# Estimates from a network trained on simulations for possibly hypothetical materials

formula & space group & functional & optical reflectivity R at 633 nm [%] \\
\hline
Ti$_2$PdAg$_2$ & P4/nmm & ML-DFT-r2SCAN & 59 \\
Sc3Mg3Al2 & Imm2 & ML-DFT-r2SCAN & 59 \\
Zr3Zn2Al4 & C2/m & ML-DFT-r2SCAN & 49 \\
Mg$_3$Cu$_3$Pd$_{14}$Pt$_7$ & C2/m & ML-DFT-r2SCAN & 69 \\
SrAm$_2$O$_6$ & P-3m1 & ML-r2SCAN+U & 18 \\
Ca2Pd2Al & Pmc21 & ML-DFT-r2SCAN & 65 \\
BaAg$_2$Au$_3$ & Cmcm & ML-DFT-r2SCAN & 62 \\
Sc$_3$Al$_2$Ga$_4$Ag$_{12}$Au$_6$ & Pm & ML-DFT-r2SCAN & 66 \\
PrRe$_4$P$_{12}$ & Im-3 & ML-DFT-r2SCAN & 43 \\
Ba$_2$Au$_7$In & P-4m2 & ML-DFT-r2SCAN & 61 \\
Mg$_5$Bi & Cmmm & ML-DFT-r2SCAN & 74 \\
CaMgAgGa$_2$ & I-4m2 & ML-DFT-r2SCAN & 56 \\
Zr8FeBi4As3 & C2/m & ML-DFT-r2SCAN & 48 \\
Ti4Al4Ge3Ru & P2/m & ML-DFT-r2SCAN & 52 \\
PdIrZnIn & F-43m & ML-DFT-r2SCAN & 56 \\
Ca$_2$Mg$_4$Al$_8$Ge$_4$AuI$_2$ & P4mm & ML-DFT-r2SCAN & 44 \\